Properties predicted by machine learning for real and hypothetical materials (not simulated directly):

* YCu₃Sc₂S₆ (space group P2/m): ML-HSE06 electronic contribution to the dielectric constant 7.16